Values estimated by a neural network for real and hypothetical materials (not calculations).

[ML-r²SCAN+rVV10] glassy In–Ge–Sb–Se (4 at.% In, 25 at.% Ge, 18 at.% Sb and 53 at.% Se) (remark: a learned potential made the glass): mean coordination = 2.8
[ML-r²SCAN+SOC] K₂HgCl₄ (Pbam, orthorhombic): valence spin splitting coefficient α = 0.0000 eV Å
[ML-r²SCAN] Y₅Rh₄Pd (P4/mmm, tetragonal): lowest plasmon = 10.8 eV
[ML-r²SCAN+U] SrCr(AsO₄)₂ (C2/m, monoclinic): distance to the next conduction band of its spin = 2.00 eV